Output of a DFT surrogate for possibly hypothetical materials (not first-principles results)

Within ML-r2SCAN+rVV10, Ge12H9FAs2O in Cc is found to have a bulk modulus of 17.6 GPa. CuMnOS in P4/nmm was studied in ML-r2SCAN, where its bulk modulus equals 66 GPa.